ML estimates for known or invented materials (not simulated directly):

Rb3Ce(PO4)2 [P21/m] by ML-r2SCAN+U -> energy of formation -2.88 eV/atom
BeCd₄S₅ [No. 160], S self-interstitial by ML-r2SCAN with HSE06 band edges (remark: further charges may be stable) -> transition level above valence band (+1/0) 0.58 eV
ErH₂ on a Ga₂AsSb(001) substrate by ML-DFT (r2SCAN) -> interface energy -0.05 J/m²
junction between β-AlGa₀.₇₅In₀.₂₅O₃ and β-Ga₁.₇₅In₀.₂₅O₃, pseudomorphic on β-Al₀.₇₅In₀.₅Ga₀.₇₅O₃(001) by an ML model of a dielectric-dependent hybrid + spin-orbit coupling (remark: this method failed a lab check) -> electron barrier from the first layer into the second -0.65 eV
CdCo8 [I4/mmm], neutral Cd vacancy, Cd-rich by ML-DFT (r2SCAN) -> defect formation energy 0.82 eV
TaPd₂ on a GaP(001) substrate by ML-DFT (r2SCAN) -> interface energy 0.70 J/m²
MoSSe [No. 186], Mo-site vacancy by ML-r2SCAN with HSE06 band edges (remark: further charges may be stable) -> transition level above valence band (0/-1) 0.42 eV
B₀.₅₄La₀.₄₂Si₀.₀₄O₁.₅₂ glass by ML-r2SCAN+rVV10 (remark: a learned potential made the glass) -> formation energy -3.18 eV/atom
BaGePb₇Pt₇S₂₄ [No. 111], neutral Pb-site vacancy, lead chemical potential at its upper limit by ML-r2SCAN+rVV10 -> defect formation energy 2.98 eV
Cu₅S₃ [No. 166] by ML-hybrid DFT (HSE06) -> predicted band gap 0.00 eV
BeGaAsTe [P6322], As on Be's site by ML-r2SCAN with HSE06 band edges (remark: further charges may be stable) -> transition level above valence band (0/-1) 1.07 eV
Ge₂₇Se₄₇Te₂₆ glass by ML-hybrid DFT (HSE06) (remark: a learned potential made the glass) -> predicted gap without tail states 1.83 eV
Pd(001) bonded to Hf-terminated orthorhombic perovskite-type SrHfO₃(101) by ML-r2SCAN+rVV10 with HSE06 band edges -> electron barrier 3.25 eV
amorphous Si81Hf19 oxynitride with 33% N by ML-r2SCAN+rVV10 (remark: a learned potential made the glass) -> formation energy -2.38 eV/atom
K4CaUAg6Te8 [P2/m] by ML-r2SCAN+rVV10 -> predicted band gap 0.37 eV
Hf₁₄N₃₀Ti₇V₇ [No. 139] by ML-DFT (r2SCAN) -> energy of formation -1.75 eV/atom
In₃MgPd [No. 107] by ML-r2SCAN+rVV10 -> energy of formation -0.29 eV/atom
Br₃Ni [No. 65] by ML-DFT (r2SCAN) -> phonon-limited resistivity at 300 K 53 μΩ cm
amorphous S38Y26Bi21Al15 oxide by ML-r2SCAN+rVV10 (remark: a learned potential made the glass) -> Young's modulus 60 GPa
Mg3Al2Se3S3 [Pnma] by ML-r2SCAN+rVV10 -> mean lattice thermal conductivity with one isotope of each element at 300 K by the Boltzmann equation in r2SCAN 3.6 W/(m K)
LuBe2BO4F2 [Pbca] by ML-hybrid DFT (HSE06) -> electronic permittivity 2.58
amorphous Zn72Ga23Ba5 oxide by ML-r2SCAN+rVV10 (remark: a learned potential made the glass) -> Young's modulus 85 GPa
CuPdPt₆ [No. 91] by ML-DFT (r2SCAN) -> plasma frequency 5.56 eV
Al₀.₈₁La₀.₁₁Mg₀.₀₈O₁.₄₆ glass by ML-DFT (r2SCAN) (remark: a learned potential made the glass) -> formation energy -3.18 eV/atom
junction between Ga₀.₅₆₂₅Al₀.₄₃₇₅As and Al₀.₆₂₅Ga₀.₃₇₅As₀.₈₁₂₅P₀.₁₈₇₅, pseudomorphic on GaAs(110) by ML-HSE06 + spin-orbit coupling (remark: this method failed a lab check) -> hole barrier from the first layer into the second 0.18 eV
GaGe₂LaPd [No. 166] by ML-DFT (r2SCAN) -> plasma frequency 3.92 eV
junction between β-In₀.₅Al₁.₅O₃ and β-Al₁.₂₅In₀.₅Ga₀.₂₅O₃, pseudomorphic on β-Ga₂O₃(2̄01) by an ML model of a dielectric-dependent hybrid + spin-orbit coupling (remark: this method failed a lab check) -> electron barrier from the first layer into the second -0.37 eV
O₁₉Re₄Sr₇ [No. 13] by ML-DFT (r2SCAN) -> predicted band gap 0.00 eV
SZn [No. 216], S vacancy diffusion, ion charge: -2, path: the easiest by ML-HSE06 on a learned potential's paths -> migration barrier 1.79 eV
La₀.₆₄Ti₀.₂₈Hf₀.₀₈O₁.₆₈ glass by ML-r2SCAN+rVV10 (remark: a learned potential made the glass) -> formation energy -3.67 eV/atom
MoNi₄ on a β-Ga₂O₃(010) substrate by ML-r2SCAN with HSE06 band edges (remark: this method failed a lab check) -> electron barrier 0.73 eV
CoH₈C₃N₂O₆ [No. 2] by ML-r2SCAN+U -> energy of formation -0.85 eV/atom